Machine-learning estimates for real and hypothetical materials (not calculations):

formula; space group; functional; magnetisation [T]
VAl2Ta3; Cmmm, #65; ML-r2SCAN; 0.016
PtY3Fe; Pm-3m, #221; ML-r2SCAN; 0.014